Machine-learning estimates for materials that may not exist

Compound & Symmetry & Method & Debye velocity [km/s] \\
\hline
Al1 Be1 Ca4 Cu2 & P2₁/m & ML-DFT (r2SCAN) & 2.7 \\